Surrogate-model predictions for possibly hypothetical materials.

| Compound | Symmetry | Theory | Static εr |
|---|---|---|---|
| AsO4Rh | Imma, No. 74 | ML-r2SCAN meta-GGA | 8.3 |
| Ca2CdNa2PuSe6 | P-1, No. 2 | ML-r²SCAN and r²SCAN+rVV10 | 15.6 |
| F12MnPb2Zr | P2_1, No. 4 | ML-r²SCAN+U and HSE06 | 15.0 |
| Ru2Ge3 | Pbcn | ML-r2SCAN meta-GGA | 77 |
| Cd2O8TeU | P2_1/c, No. 14 | ML-r2SCAN meta-GGA | 14.3 |
| O12PoTe3 | P1, No. 1 | ML-r2SCAN meta-GGA | 16.5 |
| Ac6MoO12 | R-3 | ML-r2SCAN meta-GGA | 29.4 |
| I3OSb | C2, No. 5 | ML-r²SCAN and r²SCAN+rVV10 | 13.2 |
| Al2BaGeO6 | C2/c, No. 15 | ML-r²SCAN0 | 7.6 |
| KBe2(BO3)F2 | R32 | ML-r2SCAN meta-GGA | 4.75 |
| GeLaS3 | P2_1/m, No. 11 | ML-r²SCAN and r²SCAN+rVV10 | 20.4 |
| BiScTe3 | P2_1/m, No. 11 | ML-r²SCAN and r²SCAN+rVV10 | 28.2 |
| Na4Pt3TiO8 | P-1 | ML-r2SCAN meta-GGA | 15.7 |
| Be37P26Si5 | C222, No. 21 | ML-r2SCAN meta-GGA | 16.1 |
| Br2FrLi | P4/nmm, No. 129 | ML-r²SCAN and r²SCAN+rVV10 | 6.9 |
| Ca2MnNiO6 | P312, No. 149 | ML-r²SCAN+U, with HSE06's ε∞ | 11.1 |
| CaGe2MgS6 | C2/c, No. 15 | ML-r2SCAN meta-GGA | 10.8 |
| Co4H10Lu3O13 | P1, No. 1 | ML-r²SCAN+U, with HSE06's ε∞ | 9.9 |
| OPdSSr | I-42m, No. 121 | ML-r²SCAN and r²SCAN+rVV10 | 13.3 |
| Ba6Gd2In2Mg2O15 | C2/m, No. 12 | ML-r²SCAN and HSE06 | 21.2 |
| Bi3BrO4 | Pnna, No. 52 | ML-HSE06 hybrid DFT | 27.8 |
| As2GaLa4O12Sc | R-3, No. 148 | ML-r2SCAN meta-GGA | 34.5 |
| Al3Mg2S8Ti | R-3m, No. 166 | ML-r²SCAN and HSE06 | 10.6 |
| Cs4Ge3Br10 | I4/mmm | ML-r²SCAN and r²SCAN+rVV10 | 29.8 |